{"formula": "KAgCdSe2", "sg": "#67", "xc": "ML-r2SCAN+rVV10 shifted to the HSE06 gap", "refractive index at 589 nm": 2.53}
{"formula": "Sc3Ag2Mn7", "sg": "#166", "xc": "ML-r2SCAN", "rms Fermi velocity [×10⁵ m/s]": 1.66}